* Co6Te8Ir2OsPt14 (space group P-1): ML-r2SCAN+rVV10 colour CIELAB (L*) 80.4
* Ba2BiSb2 (space group P4/mbm): ML-r2SCAN+rVV10 interband ε2 (0.75 eV) 20.4
* orthorhombic GaPd4Sb (space group Cmmm): ML-r2SCAN meta-GGA states at Fermi level with spin-orbit coupling 0.362 per eV per atom
* orthorhombic BaAg2TiS4 (space group I222): ML-r2SCAN meta-GGA highest phonon frequency 433 cm-1
* monoclinic Sc6SnSb2Se3 (space group C2/m): ML-r2SCAN meta-GGA cohesive energy with spin-orbit coupling 4.68 eV/atom
* monoclinic Te2WAuSO7 (space group Cm): ML-r2SCAN meta-GGA Young's modulus 45.9 GPa
* orthorhombic Rb3BP2 (space group Immm): ML-DD-r2SCANH with spin-orbit coupling excess of the least direct gap over the band gap by DD-r2SCANH 0.286 eV
* Dy8Ga3PtRh9 (space group Cmc21): ML-r2SCAN meta-GGA colour CIELAB (L*) 76.7
* orthorhombic CrAsO3 (space group Pnma), at 300 K: ML-r2SCAN+rVV10 tunnelling percent of conductivity 5.0
* cubic LiMnAlCu7Ni2 (space group F-43m): ML-r2SCAN meta-GGA absorption of a small sphere in water (400 to 700 nm) 18.6 μm²/μm³
* Y4FeBi8RuRh2 (space group Amm2): ML-r2SCAN+rVV10 reflectance (450 nm) 49.5 %
* tetragonal Zr2Pd2AlSb (space group I-42d): ML-r2SCAN meta-GGA largest shear thickness coupling k2 0.3 %
* non-crystalline (SiO2)0.414(ZrO2)0.402(Ta2O5)0.183: ML-r2SCAN with HSE06's shift (remark: a learned potential made the glass; this method failed a lab check) refractive index at 633 nm 1.894
* BaAgPtGe2 (space group I-4m2): ML-r2SCAN meta-GGA interband ε2 (1.5 eV) 11.4
* LiHgPO4 (space group P31c): ML-r2SCAN shifted to the HSE06 gap refractive index at long wavelengths 1.76
* tetragonal MnPdF4 (space group I4/mcm): ML-r2SCAN meta-GGA electron mass (along c) 1.31 m_e